Estimated by a model fitted to DFT

Within surrogate HSE06, the C_i-Mn_i pair in diamond cubic Si is found to have a binding energy (positive if they attract) (Fermi level at the conduction band's bottom) of 2.23 eV.
Within ML-HSE06, the first-neighbour pair formed by the F interstitial and interstitial Li in 2H-WSe2 is found to have a Fermi-level-dependent binding energy at the conduction band's bottom of 0.56 eV.
Within estimated hybrid DFT (HSE06), Zr on Ga's site next to interstitial vanadium (V, which isn't a vacancy) in beta-Ga2O3 (space group C2/m) is found to have a pair binding energy for Fermi level at the host's own trapped hole's level (positive if bound) of -1.1 eV.
Within ML-predicted HSE06, one C atom in an interstitial position next to C at a site normally held by N in wurtzite AlN is found to have a binding energy (attraction positive) for C_N(0) + C_i(+1) → C_N–C_i(+1) of 3.65 eV.
Within estimated HSE06, the As-on-In substitution and K at an interstitial site side by side in cubic InP (space group F-43m) is found to have a binding energy (attraction positive) for As_In(+1) + K_i(+1) → As_In–K_i(+2) of -0.12 eV.
One Na atom in place of a host Hf atom adjacent to the Ti-on-Hf substitution in monoclinic HfO2 was studied in ML-predicted HSE06, where its binding energy with pair and constituents neutral equals 0.48 eV.
Within surrogate HSE06, a nearest-neighbor pair of a Ga interstitial and Lu on the Ga site in wurtzite GaN (space group P63mc) is found to have a binding energy (positive if they attract) (Lu_Ga(0) + Ga_i(+1) → Lu_Ga–Ga_i(+1)) of 0.39 eV.
Within ML-estimated HSE06, the first-neighbour pair formed by Te occupying one O site and a single Cd atom replacing Ge in rutile GeO2 is found to have a binding energy (positive if they attract) (Fermi level at the conduction band's bottom) of 0.32 eV.
Within estimated HSE06, the nearest-neighbour configuration of O on the Si sublattice and the Si monovacancy in alpha-quartz SiO2 (space group P3221) is found to have an energy lowering upon pairing, O_Si(0) + v_Si(0) → O_Si–v_Si(0) of 1.77 eV.
Within ML-HSE06, B on Sc's site next to K on Sc's site in bixbyite Sc2O3 is found to have a binding energy for all-neutral constituents of 1.77 eV.
Within ML-estimated HSE06, interstitial Fe beside P substituting for Si in 4H-SiC (space group P63mc) is found to have a pair binding energy for a Fermi level at the valence band's top of -0.86 eV.
A complex of one Sn atom in place of a host Al atom and one Li atom in an interstitial position at nearest-neighbour separation in α-Al2O3 (space group R-3c) was studied in surrogate HSE06, where its pair binding energy at total charge -2 equals 1.21 eV.